| crystal | space group | theory | volume [Å³/atom] |
|---|---|---|---|
| Al2NiSb | P4/mmm | ML-DFT-r2SCAN | 17.8 |
| monoclinic Ti10O13Os3 | Cm, No. 8 | ML-DFT-r2SCAN | 11.3 |
| monoclinic Fe2OS2 | P21/c, No. 14 | ML-optB88-vdW | 15.0 |
| monoclinic BaSrGaSnN | P21/m, No. 11 | ML-r2SCAN+rVV10 | 26.9 |
| orthorhombic Ba2YbTmAlInTe8 | Pmm2, No. 25 | ML-DFT-r2SCAN | 36.1 |
| orthorhombic Sr2MgSb | Amm2, No. 38 | ML-r2SCAN+rVV10 | 35.5 |
| Sc5Tl3 | C2/c | ML-DFT-r2SCAN | 23.7 |
| tetragonal CuV2Te4 | I41/amd, No. 141 | ML-r2SCAN+rVV10 | 24.7 |